Estimated by a model fitted to DFT

ML-predicted HSE06 predicts that Ta in place of one Hf atom paired with a Mn_i interstitial in m-HfO2 has a neutral-state association energy of 0.77 eV.
ML-estimated HSE06 gives the +4 state of diffusing W interstitials in SiC [F-43m] (3C) a migration barrier of 2.76 eV.
estimated r2SCAN gives palladium migration by the interstitial mechanism in Si [Fd-3m] (diamond-cubic, charge +2) a diffusion barrier of 0.63 eV.
surrogate HSE06 gives interstitial Li and the B_Be substitutional defect side by side in wurtzite BeO [P63mc] (remark: shallow levels aren't counted) a -2/-3 thermodynamic level (from VBM) of 8.27 eV.
surrogate HSE06 predicts that C on Zr's site next to Sr on Zr's site in baddeleyite (ZrO2) has a binding energy (positive if they attract) (C_Zr(0) + Sr_Zr(0) → C_Zr–Sr_Zr(0)) of 1.91 eV.
ML-predicted HSE06 predicts that the nearest-neighbour configuration of Ag at a site normally held by Ga and a single Cd atom replacing Ga in monoclinic Ga2O3 (remark: shallow levels aren't counted) has a ε(+2/+1) − E_V of 0.23 eV.
ML-predicted HSE06 gives interstitial Cu paired with a Cu atom at an interstitial site in α-Al2O3 a binding energy associated with Cu_i(-1) + Cu_i(+1) → Cu_i–Cu_i(0) of 1.75 eV.
ML-predicted HSE06 gives a missing Si atom beside Hf in place of one Si atom in beta-Si3N4 a pair binding energy (Hf_Si(0) + v_Si(0) → Hf_Si–v_Si(0)) of 1.34 eV.